Surrogate-model predictions

ML-estimated r2SCAN predicts that migration of the Zn interstitial in cuprite red copper oxide (Pn3̄m) (net charge 0) has a migration barrier of 0.41 eV. ML-HSE06 predicts that vacancy-mediated Mn diffusion on the Cd sublattice in cadmium(II) telluride (CdTe) (singly negative) has a migration barrier of 1.33 eV. ML-r2SCAN predicts that migration of the Nb interstitial in gallium(III) antimonide (GaSb) (singly positive) has a migration barrier of 1.08 eV. surrogate r2SCAN predicts that vacancy-mediated Ta diffusion on the Sc sublattice in bixbyite scandium sesquioxide (Ia3̄) (singly negative) has a migration barrier of 3.13 eV. surrogate HSE06 predicts that Br migration by the interstitial mechanism in BeO (P63mc) (wurtzite, charge +3) has a migration barrier of 2.77 eV. surrogate r2SCAN gives migration of the Ta interstitial in bulk 2H-tungsten(IV) selenide (P6₃/mmc) (singly positive) a migration barrier of 1.63 eV. ML-estimated r2SCAN predicts that vacancy-mediated Cl diffusion on the O sublattice in rutile titanium(IV) oxide (P4₂/mnm) (singly positive) has a migration barrier of 2.56 eV. ML-HSE06 predicts that Ta migration by the interstitial mechanism in SiC (P63mc) (4H, charge -1) has a migration barrier of 2.21 eV. estimated r2SCAN predicts that vacancy-mediated C diffusion on the Ti sublattice in C54 titanium disilicide (Fddd) has a migration barrier of 4.11 eV. ML-estimated r2SCAN predicts that Te migration by the vacancy mechanism in SnO (P4/nmm) (tetragonal, on O's site, paired with a vacancy of O, charge 0) has a migration barrier of 2.32 eV. estimated r2SCAN gives migration of the Pd interstitial in bixbyite diindium trioxide (Ia3̄) (net charge +4) a migration barrier of 1.73 eV. ML-estimated HSE06 predicts that migration of the Sb interstitial in gallium monophosphide (GaP) (singly negative) has a migration barrier of 0.92 eV. ML-predicted r2SCAN predicts that vacancy-mediated W diffusion on the Ru sublattice in elemental ruthenium (Ru) has a migration barrier of 2.46 eV. surrogate HSE06 predicts that Br migration by the interstitial mechanism in SnO2 (P42/mnm) (rutile, charge -1) has a migration barrier of 0.42 eV. ML-r2SCAN predicts that Ga migration by the interstitial mechanism in CaF2 (Fm-3m) (fluorite-type, charge +1) has a migration barrier of 1.25 eV. surrogate HSE06 predicts that Zr migration by the interstitial mechanism in ZnTe (F-43m) (zinc-blende, charge 0) has a migration barrier of 1.41 eV. ML-predicted r2SCAN gives N migration by the vacancy mechanism in ZrO2 (P21/c) (monoclinic, on O's site, paired with a vacancy of O, charge +3) a migration barrier of 1.82 eV. ML-predicted r2SCAN gives vacancy-mediated Hf diffusion on the Co sublattice in hcp cobalt metal (P6₃/mmc) a migration barrier of 1.04 eV. ML-r2SCAN gives migration of the N interstitial in orthorhombic yttrium(III) fluoride (Pnma) (triply positive) a migration barrier of 1.16 eV. surrogate r2SCAN predicts that vacancy-mediated Ag diffusion on the Si sublattice in orthorhombic nickel monosilicide (Pnma) has a migration barrier of 1.78 eV. surrogate r2SCAN gives migration of the Co interstitial in ordered crystalline indium gallium zinc oxide (P2/m) (singly positive) a migration barrier of 0.54 eV. ML-estimated r2SCAN gives migration of the Mn interstitial in ordered ferroelectric Hf₀.₅Zr₀.₅O₂ (Pc) (doubly positive) a migration barrier of 2.4 eV. surrogate HSE06 predicts that La migration by the interstitial mechanism in AlAs (F-43m) (zinc-blende, charge +3) has a migration barrier of 1.56 eV. ML-predicted r2SCAN gives migration of the Te interstitial in zircon-type hafnium(IV) silicate (I4₁/amd) (doubly positive) a migration barrier of 0.94 eV.